Approximate values: calculated results with some random noise added.

For the niobium–vacancy pair moving on the copper sublattice in copper, approximate DFT (r2SCAN) gives the solute-vacancy binding energy (positive = attractive) as 0.07 eV.
For a vertical BiClTe/GaS heterostructure of monolayers, the approximate r2SCAN+rVV10 with HSE06 band edges electron barrier from GaS into BiClTe is -0.88 eV.
Question: For a phosphorus-for-sulfur substitution next to a missing molybdenum atom in 2H-molybdenum disulphide (remark: P_S–v_Mo(0) can rearrange into a lower defect; P_S–v_Mo(-1) can rearrange into a lower defect; P_S–v_Mo can rearrange into a lower defect), what is the (0/-) acceptor level above the valence band in approximate hybrid DFT (HSE06)? Answer: about -0.09 eV.
The approximate r2SCAN+rVV10 with HSE06 band edges data give the hole barrier from CuScO<sub>2</sub> into OsAl<sub>2</sub> for OsAl<sub>2</sub>(001) with a CuScO<sub>2</sub>(10-10) overlayer as about -1.73 eV.
For interstitial oxygen at the interface of germanium grown on (001)-oriented Si<sub>0.25</sub>Ge<sub>0.75</sub> (at a coverage of 1.59 × 10¹⁴ atoms cm⁻²) (remark: the alloy is an ordered stand-in), the ΔE<sub>seg</sub> (bulk Ge → interface) expected from approximate DFT (r2SCAN) is -1.77 eV.
In the case of tin interstitial migration in gallium(III) phosphide (q=0), the migration barrier in all three dimensions from approximate hybrid DFT (HSE06) is 1.41 eV.
In the case of platinum interstitial migration in boron nitride (F-43m, zinc-blende, q=0), the migration barrier in all three dimensions from approximate hybrid DFT (HSE06) is 4.72 eV.
Method: approximate r2SCAN+rVV10 with HSE06 band edges; property: p-type Schottky barrier; structure: the Y(0001)–phosphorene monolayer interface (remark: the sheet didn't stay whole; this method failed a lab check: a barrier's change between two contacts, against spectra); value: about 0.62 eV.
Note that the approximate HSE06+SOC E<sub>seg</sub> (bulk → site) for the antimony dopant replacing silicon at site 1 of atomic plane 2 (coordinated by 4 Si) at the interface between silicon and amorphous Pt<sub>0.50</sub>Si<sub>0.50</sub>, sample 4 is about -1.14 eV.
